Properties predicted by machine learning (not simulated directly)

* La2GeTe [I41/amd]: ML-r²SCAN formation energy per atom -1.48 eV/atom
* Ag [P63/mmc], isolated Ga solute atom: ML-r²SCAN enthalpy of dissolution of the solute from its elemental form -0.06 eV
* K6MgBr2Cl6 [P21]: ML-r²SCAN+rVV10 isotropic average of the lattice thermal conductivity tensor at 300 K without isotopic disorder (phonon Boltzmann equation, r2SCAN meta-GGA) 0.60 W m-1 K-1
* Im-3m Fe(110) on Fm-3m TaC(100): ML-r²SCAN+rVV10 (remark: this method failed a lab check) ideal work of separation (W_sep) 3.42 J/m²
* HfH2–Si(110) interface: ML-r²SCAN with HSE06 band edges (remark: this method failed a lab check) Ec − EF at the interface 0.35 eV
* ZnSbN (110) surface [Cm]: ML-r²SCAN H adsorption energy (r2SCAN) 0.02 eV
* stack with a mixed oxide of cesium (50%) and thorium (50%) between amorphous SiO2 and amorphous HfO2: ML-r²SCAN (remark: a learned potential made the glass; this method failed a lab check; the HfO2 is largely crystalline) gate threshold voltage shift -1.159 V
* K6ScPa3SnAu6Se15 [C2/m]: ML-HSE06 estimated electronic band gap 1.67 eV